Estimates from a network trained on simulations for materials that may not exist (not calculations):

ML-r²SCAN+rVV10 gives AsSe (space group P-62m) (at 300 kelvin) an upper cut-off frequency enclosing 90% of the integrated spectral thermal conductivity κ(ω) of 121 cm⁻¹.